Values estimated by a neural network for materials that may not exist.

ML-r2SCAN+U and HSE06 predicts that KDyMnTeO6 (space group No. 4) has a size of hydrostatic d of 2.27 pC/N.